Surrogate-model predictions

diamond-cubic carbon [Fd-3m, no. 227], interstitial Fe diffusion, doubly positive | ML-predicted HSE06 | migration barrier: 2.26 eV
Al2O3 [C2/m], Fe migration by the interstitial mechanism, θ-phase, charge +2 | ML-predicted HSE06 | migration barrier: 0.56 eV